Rough figures, taken from calculations and perturbed at random.

The approximate HSE06 with spin–orbit coupling data give the change in n-type Schottky barrier height for the P-doped a-Co0.50Si0.50/Si contact (sample 2, dopant on Si site 4 in plane 3, with 4 Si neighbors) as -0.79 eV.
Approximate r²SCAN (VASP, relaxed) change in n-type Schottky barrier height for the In-for-Si substitution in layer 3 of a-Ti0.50(Si,Ge)0.50/Si0.5Ge0.5 interface sample 3 (site 1, NN: 2 Ge + 2 Si): 0.1 eV.
The predicted change in n-type Schottky barrier height for the P-doped a-Ni0.50Si0.50/Si contact (sample 3, dopant on Si site 1 in plane 2, with 4 Si neighbors), using approximate HSE06 (Ansatz, unrelaxed, k points: 2), is -0.7 eV.
This section concerns the Sb-doped a-Ti0.50Si0.50/Si contact (sample 1, dopant on Si site 1 in plane 2, with 4 Si neighbors), whose change in n-type Schottky barrier height in approximate r²SCAN (VASP, relaxed) is about -0.1 eV.
